PdTe<sub>2</sub>/single-layer MoS<sub>2</sub> | ML-r2SCAN+rVV10 with HSE06 band edges (remark: this method failed a lab check) | n-type Schottky barrier 0.65 eV
Cr (110)/single-layer WS<sub>2</sub> | ML-r2SCAN+rVV10 with HSE06 band edges (remark: this method failed a lab check) | n-type Schottky barrier 0.83 eV
PdTe<sub>2</sub>/single-layer Bi<sub>2</sub>Te<sub>3</sub> | ML-r2SCAN+rVV10 with HSE06 band edges (remark: this method failed a lab check) | n-type Schottky barrier -0.37 eV
monolayer ZrS2 on Pd(100) | ML-r2SCAN+rVV10 with HSE06 band edges (remark: this method failed a lab check) | n-type Schottky barrier 0.63 eV
1T-TaSe<sub>2</sub>/single-layer SnS<sub>2</sub> | ML-r2SCAN+rVV10 with HSE06 band edges (remark: this method failed a lab check) | n-type Schottky barrier 0.28 eV
monolayer MoSSe (S side down) on Ti(11-20) | ML-r2SCAN+rVV10 with HSE06 band edges (remark: this method failed a lab check) | n-type Schottky barrier 1.09 eV
Tl (0001)/single-layer BiOCl | ML-r2SCAN+rVV10 with HSE06 band edges (remark: this method failed a lab check) | n-type Schottky barrier -0.42 eV
AuAl<sub>2</sub> (111)/single-layer SnS | ML-r2SCAN+rVV10 with HSE06 band edges (remark: this method failed a lab check) | n-type Schottky barrier 0.85 eV
monolayer MoSi2N4 on Zn(0001) | ML-r2SCAN+rVV10 with HSE06 band edges (remark: this method failed a lab check) | n-type Schottky barrier 0.35 eV
Au (111)/single-layer GaSe | ML-r2SCAN+rVV10 with HSE06 band edges (remark: this method failed a lab check) | n-type Schottky barrier 1.03 eV
Au (111)/single-layer BiOI | ML-r2SCAN+rVV10 with HSE06 band edges (remark: this method failed a lab check) | n-type Schottky barrier -0.23 eV
ZrN (100)/single-layer WSi<sub>2</sub>N<sub>4</sub> | ML-r2SCAN+rVV10 with HSE06 band edges (remark: this method failed a lab check) | n-type Schottky barrier -0.05 eV